Estimates for ideal, clean interfaces

Within surrogate r2SCAN+rVV10, the Pt(110) [Fm-3m]/Hf(0001) [P6_3/mmc] interface is found to have a work of separation per unit area of 6.6 J m⁻². Within surrogate r2SCAN+rVV10, the Ni3P(110) [I-4]/BN(0001) [P6_3/mmc] interface (remark: this method failed a lab check: work of separation) is found to have a work of separation per unit area of 0.37 J m⁻². the TaMoN(001) [P4/nmm]/Ta2C(0001) [P-3m1] interface was studied in surrogate r2SCAN+rVV10, where its work of separation per unit area equals 3.11 J m⁻². Within surrogate r2SCAN+rVV10, P-31c Ti3O(10-11) on P-3m1 Ta2C(0001) is found to have a work of separation per unit area of 4.3 J m⁻².